# Machine-learning estimates for materials that may not exist (not simulated directly)

Tl₃BiSb₂S₆ in C2/m, monoclinic
functional: ML-r2SCAN+rVV10
VB1–VB2 splitting: 0.707 eV

lutetium hydride (LuH₃) in Cmcm, orthorhombic
functional: ML-r2SCAN meta-GGA
VB1–VB2 splitting: 1.655 eV

Sc₂NCl₃ in Ibam, orthorhombic
functional: ML-r2SCAN meta-GGA
VB1–VB2 splitting: 0.153 eV

GeP in Cmc2₁, orthorhombic
functional: ML-r2SCAN+rVV10
VB1–VB2 splitting: 0.251 eV